Output of a DFT surrogate for real and hypothetical materials

Task: estimate the ML-r2SCAN result for orthorhombic W₆In₂YCa in Cmcm.
Answer: ħω_p 3.21 eV

Task: estimate the ML-r2SCAN+rVV10 result for P3̄m1 CaMg₂N₂(101̄1) deposited on Pnnm RuSb₂(010) (remark: this method failed a lab check).
Answer: ideal work of separation (W_sep) 0.61 J m-2